# Predictions of a model fitted to DFT for real and hypothetical materials (not first-principles results)

Calculations on amorphous Te0.42Se0.33Ge0.25 with ML-r2SCAN+rVV10 (remark: a learned potential made the glass) yield a mean coordination of 2.5. With ML-r2SCAN, we obtain for TiSrN2 in Pnma an electronic polarisability of 9.4 Å³ per formula unit.